Machine-learning estimates (not calculations).

Task: estimate the ML-hybrid DFT (HSE06) result for trigonal CsRb2SrPb2F9 (P-3m1, no. 164).
Answer: high-frequency relative permittivity 2.4

Q: What does ML-DFT (r2SCAN) give for hexagonal Zr2Cd3P4O17 (P63/mcm, no. 193)?
A: The hole eff. mass is 2.9 mₑ.